Provenance: each value below was estimated by a machine-learned model emulating the named method, and none was calculated or measured. Some random noise has been added.

ML-predicted r2SCAN+rVV10 relaxed interfacial work of separation for ReB2(11-20) (rhenium diboride structure) covered first with 6.7e14 atoms/cm² of O and then with RuAl(110) (remark: this method has passed no lab check, and failed one on pairs that react): 3.2 J/m^2.
For a system consisting of the Cr(110)/N-terminated TaN(11-21) (ε-TaN structure) interface after the addition of B impurities at 8.6e14 cm⁻² (remark: not checked against measurements), the ML-predicted DFT-r2SCAN relaxed interfacial work of separation is 3.1 J/m^2.
In the case of Cr(110) in contact with ZrN(110) (rock salt structure) across an interface containing an amount of Si equivalent to 0.44 ML (remark: this method has passed no lab check, and failed one on pairs that react), the interfacial work of separation from ML-predicted r2SCAN+rVV10 is 3.39 J/m^2.
Note on Hf(0001) on CoSi(001) (FeSi structure) with O impurities at 1.3e15 cm⁻² trapped beneath the film (remark: not checked against measurements): work of separation (relaxed, with the impurity staying on whichever surface gives the lower energy) with ML-predicted DFT-r2SCAN is about 1.6 J/m^2.
The ML-predicted r2SCAN+rVV10 relaxed separation work (lower of the values for leaving the impurity on the film or on the substrate) for an overlayer of Ru(0001) on Ti-terminated PbTiO3(100) (tetragonal perovskite structure) with 9.2e14 atoms/cm² of C at the buried interface (remark: this method failed a lab check: a work of adhesion's change between two substrates) is 2.0 J/m^2.
For reference, the ML-predicted DFT-r2SCAN work of separation after relaxation for Rh(111) on Ta-terminated TaN(0001) (tungsten carbide structure) with a sheet density of 1.9e14 B atoms per cm² where the two meet (remark: not checked against measurements) is about 6.15 J/m^2.
